Estimates from a network trained on simulations for materials that may not exist (not simulated directly):

Calculations on amorphous Ga11Te20Se69 with ML-r2SCAN (remark: a learned potential made the glass) yield a static dielectric constant of 16.3.

With ML-r2SCAN, we obtain for glassy Al24B19.6O38.3N18 (remark: a learned potential made the glass) a static dielectric constant of 7.21.

Calculations on amorphous Al46La39B15 oxynitride with 11% N with ML-r2SCAN (remark: a learned potential made the glass) yield a static dielectric constant of 15.1.

With ML-r2SCAN, we obtain for glassy Sr-Ge-Sn-O (cation ratio Sr:Ge:Sn = 60:33:7) (remark: a learned potential made the glass) a static dielectric constant of 11.9.

With ML-r2SCAN, we obtain for amorphous Hf96Zr4 oxynitride with 35% N (remark: a learned potential made the glass) a static dielectric constant of 23.8.

With ML-r2SCAN, we obtain for melt-quenched amorphous tungsten-cobalt (92 at.% W and 8 at.% Co, ρ = 2.368 g/cm³) (remark: a learned potential made the glass) a static dielectric constant of 17.2.

With ML-r2SCAN, we obtain for glassy (B0.72Y0.28)2O3 (remark: a learned potential made the glass) a static dielectric constant of 8.1.

Calculations on glassy La-Hf-Ta-O (cation ratio La:Hf:Ta = 61:20:19) with ML-r2SCAN (remark: a learned potential made the glass) yield a static dielectric constant of 23.2.

Calculations on amorphous Zr44Al37Hf14Nb5 oxide with ML-r2SCAN (remark: a learned potential made the glass) yield a static dielectric constant of 17.7.

Calculations on amorphous Ti78Al12Ni10 oxide with ML-r2SCAN (remark: a learned potential made the glass) yield a static dielectric constant of 26.5.

Calculations on amorphous W63Hf26Si11 oxide with ML-r2SCAN (remark: a learned potential made the glass) yield a static dielectric constant of 9.8.

Calculations on amorphous Al61Mg39 oxide with ML-r2SCAN (remark: a learned potential made the glass) yield a static dielectric constant of 8.8.